These calculated values have been blurred a little, so none is exact

[approximate hybrid DFT (HSE06)] HfO2 (Pca2_1), H_i–Ta_Hf pair: complex binding energy (Ta_Hf⁰ + H_i¹⁻ → (Ta_Hf-H_i)¹⁻, energy cost of separating the pair) = 0.16 eV
[approximate hybrid DFT (HSE06)] 4H-SiC, C_i–S_C pair (remark: S_C–C_i(0) has rearranged away from the named sites): complex binding energy (neutral defects, energy cost of separating the pair) = 2.99 eV